Rough figures, taken from calculations and perturbed at random

Within approximate HSE06, the O vacancy paired with interstitial H in monoclinic HfO2 is found to have a complex binding energy, v_O(-1) + H_i(-1) → v_O–H_i(-2) of 0.52 eV. A C atom occupying a S site next to a H interstitial in molybdenite (MoS2) in P63/mmc was studied in approximate HSE06, where its charge-conserving binding energy for C_S(-1) + H_i(0) → C_S–H_i(-1) equals 3.53 eV.